Estimated by a model fitted to DFT

1. Fm-3m LiI(100) on P21/c Ag2SiS3(001): ML-predicted r²SCAN+rVV10 work of interfacial separation 0.3 J/m²
2. trigonal BaZnO2(01-12) grown on cubic SrS(100): ML-predicted r²SCAN+rVV10 work of interfacial separation 1 J/m²
3. tetragonal Mo5Ge3(101) grown on trigonal TiSe2(0001): ML-predicted r²SCAN+rVV10 work of interfacial separation 1.6 J/m²
4. Cu3Au-type PaIr3(100) grown on B2 HoRh(100): ML-predicted r²SCAN+rVV10 work of interfacial separation 4.8 J/m²
5. Cr(110) deposited on WB(110) (α-MoB type): ML-predicted r²SCAN+rVV10 (remark: this method has passed no lab check, and failed one on pairs that react) work of separation (WoS) 3.9 J/m²
6. tetragonal RbAlF4(001) grown on tetragonal Cu2ZnGeS4(001): ML-predicted r²SCAN+rVV10 work of interfacial separation 0.2 J/m²
7. hexagonal ZrB2(0001) grown on orthorhombic Hf3AlN(021): ML-predicted r²SCAN+rVV10 work of interfacial separation 6.5 J/m²
8. Cu(001) deposited on PtCoO2(11−20) (delafossite type): ML-predicted r²SCAN+rVV10 (remark: this method has passed no lab check, and failed one on pairs that react) work of separation (WoS) 2.3 J/m²
9. tetragonal MoO2(101) grown on tetragonal CuAl2(110): ML-predicted r²SCAN+rVV10 work of interfacial separation 2.5 J/m²
10. fcc Cu(100) grown on chalcopyrite-type CuPN2(110): ML-predicted r²SCAN+rVV10 (remark: this method failed a lab check: work of separation) work of interfacial separation 2.1 J/m²
11. cubic LaRu2(111) grown on tetragonal ZrAl3(001): ML-predicted r²SCAN+rVV10 work of interfacial separation 2.7 J/m²
12. fcc Pt(110) grown on rhombohedral PdCoO2(0001): ML-predicted r²SCAN+rVV10 work of interfacial separation 4.2 J/m²
13. monoclinic Gd3BiO3(001) grown on orthorhombic SrZnO2(001): ML-predicted r²SCAN+rVV10 work of interfacial separation 1.3 J/m²
14. tetragonal WO3(001) grown on monoclinic BiVO4(010): ML-predicted r²SCAN+rVV10 work of interfacial separation 0.5 J/m²
15. tetragonal FePt(001) grown on orthorhombic Hf3AlN(001): ML-predicted r²SCAN+rVV10 work of interfacial separation 4.2 J/m²
16. bcc Cs(110) grown on trigonal SrMg2N2(0001): ML-predicted r²SCAN+rVV10 (remark: this method failed a lab check: work of separation) work of interfacial separation 0.2 J/m²
17. cubic ZnS(110) grown on triclinic HfZrO4(001) [baddeleyite (001)]: ML-predicted r²SCAN+rVV10 work of interfacial separation 0.7 J/m²
18. Cmcm YSi(010) on R-3m Th3N4(01-15): ML-predicted r²SCAN+rVV10 (remark: this method failed a lab check: work of separation) work of interfacial separation 1.3 J/m²
19. Sc(0001) deposited on ZrO2(101) (tetragonal zirconia structure): ML-predicted r²SCAN+rVV10 (remark: this method failed a lab check: a work of adhesion's change between two substrates) work of separation (WoS) 2.3 J/m²
20. Pm-3m FeRh(100) on Fd-3m PrMg2(100): ML-predicted r²SCAN+rVV10 work of interfacial separation 3.1 J/m²
21. P63/mmc NbSe2(0001) on P42/mnm Ti2N(110): ML-predicted r²SCAN+rVV10 work of interfacial separation 3 J/m²
22. bcc Mo(110) grown on cubic ErSb(100): ML-predicted r²SCAN+rVV10 work of interfacial separation 2.5 J/m²
23. cubic TmAu(110) grown on cubic SrSe(100): ML-predicted r²SCAN+rVV10 (remark: this method failed a lab check: work of separation) work of interfacial separation 0.8 J/m²
24. orthorhombic RuB2(100) grown on tetragonal CdZnTe2(112) [zincblende (110)]: ML-predicted r²SCAN+rVV10 (remark: this method failed a lab check: work of separation) work of interfacial separation 1.2 J/m²